Estimates, from a fitted model

Columns: ML-estimated band gap [electron volts]; ML-estimated volume per atom [Å³]; ML-estimated compression modulus [gigapascals]
ordered Rb₀.₅K₂.₅PS₄: 3.59 27.8 18.7
yttrium strontium oxide (Y₂Sr₄O₇): 5.24 16.29 99
Zn2HgO3: 2.42 12.89 103
K₂PtI₆O₁₈: 2.41 15.58 29.7
cesium copper hafnium sulfide (CsCuHfS₃): 1.62 23.5 41.6
Cs₀.₉Tl₀.₁CeCdSe₃: 2.26 32.7 24.5
dysprosium zirconium sulfide (Dy₂ZrS₅): 1.58 19.89 90
samarium terbium scandium oxide (Sm₀.₉₅Tb₀.₀₅ScO₃): 5.52 12.73 175